Properties predicted by machine learning for known or invented materials (not calculations)

We ran ML-DFT-r2SCAN on ScV on amorphous Al2O3 with 2 O/nm² between them (remark: a learned potential made the glass) and found that its work of separation with slabs frozen at the interface geometry is 3.74 J/m².
When NiSi3 on amorphous Al2O3 is calculated with ML-DFT-r2SCAN (remark: a learned potential made the glass), the work of separation with slabs frozen at the interface geometry is 1.53 J/m².
When crystalline Ti3V on amorphous Al2O3 is calculated with ML-DFT-r2SCAN (remark: a learned potential made the glass), the work of separation with slabs frozen at the interface geometry is 4.33 J/m².
We ran ML-DFT-r2SCAN on crystalline PtTa on top of amorphous HfO2, with 2 interfacial O atoms per nm² (remark: a learned potential made the glass) and found that its work of separation with slabs frozen at the interface geometry is 3.65 J/m².
We ran ML-DFT-r2SCAN on Cd3Ru on top of amorphous Al2O3 (remark: a learned potential made the glass) and found that its work of separation with slabs frozen at the interface geometry is 0.56 J/m².
We ran ML-DFT-r2SCAN on largely disordered Ba3Nb on top of amorphous Al2O3 (remark: a learned potential made the glass) and found that its work of separation with slabs frozen at the interface geometry is 2.90 J/m².
We ran ML-DFT-r2SCAN on Ag3Ti on amorphous ZrO2 (remark: a learned potential made the glass) and found that its work of separation with slabs frozen at the interface geometry is 1.82 J/m².
We ran ML-DFT-r2SCAN on YTa on amorphous ZrO2 (remark: a learned potential made the glass) and found that its work of separation with slabs frozen at the interface geometry is 4.08 J/m².
We ran ML-DFT-r2SCAN on AgAl on top of amorphous SiO2 (remark: a learned potential made the glass) and found that its work of separation with slabs frozen at the interface geometry is 0.35 J/m².
When Cu3Ru on amorphous Al2O3 is calculated with ML-DFT-r2SCAN (remark: a learned potential made the glass), the work of separation with slabs frozen at the interface geometry is 1.17 J/m².
We ran ML-DFT-r2SCAN on LuW on top of amorphous SiO2 (remark: a learned potential made the glass) and found that its work of separation with slabs frozen at the interface geometry is 2.84 J/m².
We ran ML-DFT-r2SCAN on Co3Ni on top of amorphous HfO2 (remark: a learned potential made the glass) and found that its work of separation with slabs frozen at the interface geometry is 2.00 J/m².
When crystalline Os on top of amorphous ZrO2 is calculated with ML-DFT-r2SCAN (remark: a learned potential made the glass), the work of separation with slabs frozen at the interface geometry is 1.74 J/m².
We ran ML-DFT-r2SCAN on Zr3Cd on top of amorphous Al2O3 (remark: a learned potential made the glass) and found that its work of separation with slabs frozen at the interface geometry is 2.04 J/m².
When Zr3Mg on amorphous HfSiO4 is calculated with ML-DFT-r2SCAN (remark: a learned potential made the glass), the work of separation with slabs frozen at the interface geometry is 1.89 J/m².
We ran ML-DFT-r2SCAN on PtSi on top of amorphous ZrO2 (remark: a learned potential made the glass) and found that its work of separation with slabs frozen at the interface geometry is 1.91 J/m².
When crystalline Be3Mo on amorphous HfO2 with 2 O/nm² between them is calculated with ML-DFT-r2SCAN (remark: a learned potential made the glass), the work of separation with slabs frozen at the interface geometry is 3.19 J/m².
When Zr3La on top of amorphous Al2O3 is calculated with ML-DFT-r2SCAN (remark: a learned potential made the glass), the work of separation with slabs frozen at the interface geometry is 2.90 J/m².
We ran ML-DFT-r2SCAN on crystalline Ba3NbC4 on top of amorphous Al2O3 (remark: a learned potential made the glass) and found that its work of separation with slabs frozen at the interface geometry is 2.22 J/m².
We ran ML-DFT-r2SCAN on Ni3Ta on top of amorphous Al2O3 (remark: a learned potential made the glass) and found that its work of separation with slabs frozen at the interface geometry is 1.80 J/m².
We ran ML-DFT-r2SCAN on Au3Hf on amorphous HfO2 (remark: a learned potential made the glass) and found that its work of separation with slabs frozen at the interface geometry is 2.27 J/m².
We ran ML-DFT-r2SCAN on largely disordered La on amorphous HfSiO4 (remark: a learned potential made the glass) and found that its work of separation with slabs frozen at the interface geometry is 3.18 J/m².
When Al3Mg on amorphous ZrO2 is calculated with ML-DFT-r2SCAN (remark: a learned potential made the glass), the work of separation with slabs frozen at the interface geometry is 2.03 J/m².
When crystalline Nb3YC4 on top of amorphous Al2O3 is calculated with ML-DFT-r2SCAN (remark: a learned potential made the glass), the work of separation with slabs frozen at the interface geometry is 1.94 J/m².